Estimates from a network trained on simulations (not calculations).

amorphous 44.8Al2O3-40SiO2-15.2La2O3 (mol%); ML-r2SCAN (remark: a learned potential made the glass); estimated energy gap including band tails 4.3 eV
amorphous Al59Sb25Sr16 oxide; ML-HSE06 (remark: a learned potential made the glass); estimated energy gap including band tails 4.5 eV